Estimated by a model fitted to DFT

Crystal	Theory	Work of separation [J/m²]
barium hexafluorosilicate (11-20)/lithium sulfide (111) interface	ML-predicted r2SCAN+rVV10	0.39